These calculated values have been blurred a little, so none is exact

approximate HSE06 predicts that the N–Si complex (N_O–Si_Al) in sapphire (alumina) (remark: N_O–Si_Al(+4) may not be converged) has a (3+/4+) defect level above the top of the valence band of -0.14 eV.
approximate HSE06 predicts that a vacancy of O next to a vacancy of O in HfO2 (Pca21) has an E_bind for Va_O²⁻ + Va_O²⁻ -> (Va_O-Va_O)⁴⁻ (positive if bound) of 0.55 eV.
approximate HSE06 predicts that the Ga–N complex (Ga_In–N_O) in bixbyite indium oxide (Ia3̄) has an E_bind for neutral defects (positive if bound) of 0.41 eV.
approximate HSE06 predicts that a vacant In site in InP (indium phosphide) (remark: v_In can rearrange into a lower defect) has a (2−/−) defect level above the top of the valence band of 0.89 eV.
approximate HSE06 gives Al on Ge's site next to a vacancy of O in α-quartz GeO2 (P3121) an E_bind for Al_Ge⁻ + Va_O²⁺ -> (Al_Ge-Va_O)⁺ (positive if bound) of 1.53 eV.
approximate HSE06 gives the C–H complex (C_O–Hᵢ) in quartz (silica) (P3₂21) an E_bind for neutral defects (positive if bound) of 4.77 eV.
approximate HSE06 gives Ca migration by the interstitial mechanism in TiO2 (I41/amd) (anatase, charge +2) a migration energy (E_m) for three-dimensional transport of 0.86 eV.
approximate HSE06 predicts that the Zr–vacancy complex (Zr_Y–Va_O) in C-type yttrium oxide has a (2+/3+) defect level above the top of the valence band of 3.16 eV.
approximate HSE06 gives the N–Zr complex (N_O–Zr_Sc) in cubic scandium oxide a (+/2+) defect level below the bottom of the conduction band of 3.95 eV.
approximate HSE06 gives the N–Sr complex (N_O–Sr_Zr) in baddeleyite (zirconia) an E_bind for N_O⁺ + Sr_Zr²⁻ -> (N_O-Sr_Zr)⁻ (positive if bound) of 0.93 eV.
approximate HSE06 gives the Zn–Zn complex (Zn_Ga–Zn_Ga) in beta-gallium oxide (remark: the host may rearrange around Zn_Ga–Zn_Ga(+1)) an E_bind for Zn_Ga⁰ + Zn_Ga⁺ -> (Zn_Ga-Zn_Ga)⁺ (positive if bound) of 0.76 eV.
approximate HSE06 gives the C–Zn complex (C_Si–Zn_Si) in Si (silicon) an E_bind for C_Si⁰ + Zn_Si²⁻ -> (C_Si-Zn_Si)²⁻ (positive if bound) of 0.67 eV.